compound & symmetry & system & functional & remark & result \\
\hline
Cr (111)/CsCuO (110) stack & - & - & ML-r2SCAN+rVV10 with HSE06 band edges & this method failed a lab check & electron barrier 0.72 eV \\
film of RuAl (110) on AlN (11$\bar{2}$0) (wurtzite structure) & - & - & ML-r2SCAN+rVV10 & this method failed a lab check & work of separation 2.35 J/m² \\
InAlP (In fraction 0.625)–SiSn (Sn fraction 0.09375) heterointerface, pseudomorphic on GaAs(001) & - & - & ML-HSE06 + spin-orbit coupling & this method failed a lab check & electron barrier from the first layer into the second -0.60 eV \\
tetragonal HfY$_{10}$Tl$_{8}$Cs$_{2}$Ge$_{9}$O$_{40}$ & P$\bar{4}$, #81 & - & ML-hybrid DFT (HSE06) & - & electronic permittivity 3.69 \\
hexagonal Au$_{4}$Pt$_{12}$Cu$_{8}$TaBa$_{3}$ & P$\bar{6}$m2, #187 & - & ML-DFT (r2SCAN) & - & resistivity at 300 K 21.2 μΩ cm \\
AlP–InGaAs (In fraction 0.5625) heterointerface, pseudomorphic on GaAs(110) & - & - & ML-HSE06 + spin-orbit coupling & this method failed a lab check & electron barrier from the first layer into the second -0.16 eV \\
cubic boron nitride & F$\bar{4}$3m, #216 & Pt dopant on a B site, under the most favorable growth conditions for the defect & ML-r2SCAN with HSE06 band edges & further charges may be stable & formation energy with Fermi level in mid gap 8.50 eV \\
PdF$_{4}$ (110)/BeSe (111)A junction & - & - & ML-r2SCAN+rVV10 & this method failed a lab check & work of separation 3.09 J/m² \\
monoclinic ScBi$_{15}$O$_{24}$ & Pm, #6 & calculated at 300 K & ML-DFT (r2SCAN) & - & isotopically pure lattice thermal conductivity 1.11 W/(m K) \\
cubic Mn$_{3}$GeC & Pm$\bar{3}$m, #221 & (1 1 0) surface & ML-DFT (r2SCAN) & - & adsorption energy of F by r2SCAN -1.46 eV \\
monoclinic CuPt$_{4}$Sb$_{3}$ & C2/m, #12 & (3 1 $\bar{1}$) surface & an ML model of the study of adsorption in HSE06+D4 (starting from r2SCAN's structures) & - & adsorption energy of OH by HSE06+D4 0.40 eV \\
tetragonal distrontium titanate & I4/mmm, #139 & (0 0 1) surface & ML-DFT (r2SCAN) & - & surface energy 0.77 J/m² \\